ML-r2SCAN+rVV10 predicts that Na2InTlI6 [R3, #146] has a hole effective mass of 1.65 m_e.
ML-r2SCAN meta-GGA predicts that Cs2KMoOF5 [I4mm, #107] has a hole effective mass of 21.3 m_e.
ML-r2SCAN+rVV10 gives SrInGaTe4 [P4/nbm] a hole effective mass of 0.61 m_e.
ML-r2SCAN+rVV10 predicts that RaAsH [R3m] has a hole effective mass of 0.55 m_e.